According to ML-r2SCAN+rVV10 with HSE06 band edges, P4/mmm PdHg(110) on Pnma SnSe(100) (remark: this method failed a lab check) has an electron barrier of 0.38 eV.